Machine-learning estimates, not calculations

The C_i-Si_i pair in c-Si was studied in surrogate HSE06 (remark: shallow levels aren't counted), where its CBM-referenced depth of ε(+1/0) equals 0.57 eV. Within estimated HSE06, the Fe_Al-N_O complex in α-Al2O3 (remark: shallow levels aren't counted) is found to have a transition level below conduction band (-2/-3) of 0.03 eV. Within ML-estimated HSE06, the nearest-neighbour configuration of Mo substituting for Hf and Ti substituting for Hf in monoclinic HfO2 in P21/c (remark: shallow levels aren't counted) is found to have a transition level below conduction band (-2/-3) of 0.17 eV. Scandium replacing a zirconium atom next to scandium in place of one zirconium atom in HfZrO4 in Pc (an ordered alloy) was studied in ML-estimated HSE06 (remark: shallow levels aren't counted), where its depth of the 0/-2 level below the CBM equals 4.27 eV. A nearest-neighbor pair of N substituting for O and Cl at an O site in bixbyite Y2O3 was studied in surrogate HSE06 (remark: shallow levels aren't counted), where its depth of the +3/+1 level below the CBM equals 3.97 eV. A complex of N substituting for Si and Cl substituting for C at nearest-neighbour separation in 4H-SiC was studied in ML-estimated HSE06 (remark: shallow levels aren't counted), where its transition level below conduction band (+2/+1) equals 0.95 eV. Al on the Si sublattice immediately neighbouring one Be atom in place of a host Si atom in β-Si3N4 was studied in estimated HSE06 (remark: shallow levels aren't counted), where its energy of the 0/-1 transition below the conduction band bottom equals 5.2 eV. Within estimated HSE06, a V_N vacancy paired with a K_i interstitial in wurtzite GaN in P63mc (remark: shallow levels aren't counted) is found to have a E_C − ε(+1/0) of 0.66 eV.